Within an ML model of a dielectric-dependent hybrid + spin-orbit coupling, SrSn0.25Ti0.75O3/KNbO3 on GdScO3(001) (remark: this method failed a lab check) is found to have a barrier height for electrons going from SrSn<sub>0.25</sub>Ti<sub>0.75</sub>O<sub>3</sub> to KNbO<sub>3</sub> of -0.77 eV.
Within an ML model of a dielectric-dependent hybrid + spin-orbit coupling, SrSnO3/LaGa0.25Sc0.75O3 on K0.5Na0.5Nb0.5Sb0.5O3(001) (remark: this method failed a lab check) is found to have a barrier height for electrons going from SrSnO<sub>3</sub> to LaGa<sub>0.25</sub>Sc<sub>0.75</sub>O<sub>3</sub> of 2.50 eV.
the interface of β-Al<sub>0.5</sub>In<sub>0.25</sub>Ga<sub>1.25</sub>O<sub>3</sub> with β-AlGaO<sub>3</sub>, pseudomorphic on β-In<sub>0.5</sub>Ga<sub>1.5</sub>O<sub>3</sub>(010) was studied in an ML model of a dielectric-dependent hybrid + spin-orbit coupling (remark: this method failed a lab check), where its barrier height for electrons going from β-Al<sub>0.5</sub>In<sub>0.25</sub>Ga<sub>1.25</sub>O<sub>3</sub> to β-AlGaO<sub>3</sub> equals 0.71 eV.
Within an ML model of a dielectric-dependent hybrid + spin-orbit coupling, the interface of KNbO<sub>3</sub> with AgNbO<sub>3</sub>, pseudomorphic on BaSn<sub>0.5</sub>Ge<sub>0.5</sub>O<sub>3</sub>(001) (remark: this method failed a lab check) is found to have a barrier height for electrons going from KNbO<sub>3</sub> to AgNbO<sub>3</sub> of 0.00 eV.
β-Ga2O3/β-Al1.25In0.5Ga0.25O3 on β-In0.25Ga1.75O3(−201) was studied in an ML model of a dielectric-dependent hybrid + spin-orbit coupling (remark: this method failed a lab check), where its barrier height for electrons going from β-Ga<sub>2</sub>O<sub>3</sub> to β-Al<sub>1.25</sub>In<sub>0.5</sub>Ga<sub>0.25</sub>O<sub>3</sub> equals 0.73 eV.
the interface of KSbO<sub>3</sub> with CaSnO<sub>3</sub>, pseudomorphic on SrTiO<sub>3</sub>(001) was studied in an ML model of a dielectric-dependent hybrid + spin-orbit coupling (remark: this method failed a lab check), where its barrier height for electrons going from KSbO<sub>3</sub> to CaSnO<sub>3</sub> equals 3.49 eV.
the interface of β-AlGaO<sub>3</sub> with β-AlGa<sub>0.5</sub>In<sub>0.5</sub>O<sub>3</sub>, pseudomorphic on β-Al<sub>1.25</sub>Ga<sub>0.75</sub>O<sub>3</sub>(−201) was studied in an ML model of a dielectric-dependent hybrid + spin-orbit coupling (remark: this method failed a lab check), where its barrier height for electrons going from β-AlGaO<sub>3</sub> to β-AlIn<sub>0.5</sub>Ga<sub>0.5</sub>O<sub>3</sub> equals -0.76 eV.
Within an ML model of a dielectric-dependent hybrid + spin-orbit coupling, the interface of β-AlGa<sub>0.75</sub>In<sub>0.25</sub>O<sub>3</sub> with β-Ga<sub>0.5</sub>Al<sub>1.5</sub>O<sub>3</sub>, pseudomorphic on β-Al<sub>1.5</sub>Ga<sub>0.5</sub>O<sub>3</sub>(−201) (remark: this method failed a lab check) is found to have a barrier height for electrons going from β-AlIn<sub>0.25</sub>Ga<sub>0.75</sub>O<sub>3</sub> to β-Al<sub>1.5</sub>Ga<sub>0.5</sub>O<sub>3</sub> of 0.73 eV.
Within an ML model of a dielectric-dependent hybrid + spin-orbit coupling, the interface of β-Ga<sub>0.75</sub>Al<sub>1.25</sub>O<sub>3</sub> with β-Ga<sub>1.5</sub>Al<sub>0.5</sub>O<sub>3</sub>, pseudomorphic on β-Al<sub>0.75</sub>In<sub>0.25</sub>GaO<sub>3</sub>(010) (remark: this method failed a lab check) is found to have a barrier height for electrons going from β-Al<sub>1.25</sub>Ga<sub>0.75</sub>O<sub>3</sub> to β-Al<sub>0.5</sub>Ga<sub>1.5</sub>O<sub>3</sub> of -0.82 eV.
Within an ML model of a dielectric-dependent hybrid + spin-orbit coupling, AgNbO3/LaSc0.5In0.5O3 on GdScO3(001) (remark: this method failed a lab check) is found to have a barrier height for electrons going from AgNbO<sub>3</sub> to LaSc<sub>0.5</sub>In<sub>0.5</sub>O<sub>3</sub> of 3.45 eV.
the interface of NaSbO<sub>3</sub> with KNb<sub>0.5</sub>Ta<sub>0.5</sub>O<sub>3</sub>, pseudomorphic on YInO<sub>3</sub>(001) was studied in an ML model of a dielectric-dependent hybrid + spin-orbit coupling (remark: this method failed a lab check), where its barrier height for electrons going from NaSbO<sub>3</sub> to KTa<sub>0.5</sub>Nb<sub>0.5</sub>O<sub>3</sub> equals 0.90 eV.
β-Al0.25In0.5Ga1.25O3/β-AlGaO3 on β-Al0.75In0.25GaO3(001) was studied in an ML model of a dielectric-dependent hybrid + spin-orbit coupling (remark: this method failed a lab check), where its barrier height for electrons going from β-Al<sub>0.25</sub>In<sub>0.5</sub>Ga<sub>1.25</sub>O<sub>3</sub> to β-AlGaO<sub>3</sub> equals 1.08 eV.